formula; theory; remark; n-type Schottky barrier [eV]
Im-3m Na(110) on R-3 NaBiO3(0001); ML-r2SCAN+rVV10 with HSE06 band edges; this method failed a lab check; -0.76
Al (100) on an Au2O3 (010) substrate; ML-r2SCAN+rVV10 with HSE06 band edges; this method failed a lab check; 1.01
Ti (0001) on a Ba4As2O (001) substrate; ML-r2SCAN+rVV10 with HSE06 band edges; this method failed a lab check; -0.19
FePt (100) on a SrHfO3 (001) substrate; ML-r2SCAN+rVV10 with HSE06 band edges; this method failed a lab check; 1.87
ZrH2 (101) on a cubic C (110) substrate, coincidence cell 2; ML-r2SCAN+rVV10 with HSE06 band edges; this method failed a lab check; 4.41
tetragonal MoO2 (001) on a P2O5 (100) substrate; ML-r2SCAN+rVV10 with HSE06 band edges; this method failed a lab check; 1.60
Ti2AlN (0001) on a SrCO3 (100) substrate; ML-r2SCAN+rVV10 with HSE06 band edges; this method failed a lab check; 1.62
CaAg (010) on a RuGe (110) substrate; ML-r2SCAN+rVV10 with HSE06 band edges; this method failed a lab check; 0.43
Hf5Te4 (100) on a PdS2 (001) substrate; ML-r2SCAN+rVV10 with HSE06 band edges; this method failed a lab check; 0.34
WN (0001) on a hexagonal CdS (11-20) substrate; ML-r2SCAN+rVV10 with HSE06 band edges; this method failed a lab check; -0.11
Pnma Ir2Si(010) on P213 RuGe(100); ML-r2SCAN+rVV10 with HSE06 band edges; this method failed a lab check; 0.29
P-6m2 MoP(0001) on I41/a BaMoO4(101), fit 2; ML-r2SCAN+rVV10 with HSE06 band edges; this method failed a lab check; 0.53
I41md TaP(001) on P63/mmc InSe(0001); ML-r2SCAN+rVV10 with HSE06 band edges; this method failed a lab check; 0.60
Ta (110) on a Sr2Ge (001) substrate; ML-r2SCAN+rVV10 with HSE06 band edges; this method failed a lab check; 0.26
Ag (110) on a Rb3AuO (110) substrate; ML-r2SCAN+rVV10 with HSE06 band edges; this method failed a lab check; 0.33
C2/m TaSb2(001) on F-43m InP(100); ML-r2SCAN+rVV10 with HSE06 band edges; this method failed a lab check; 0.57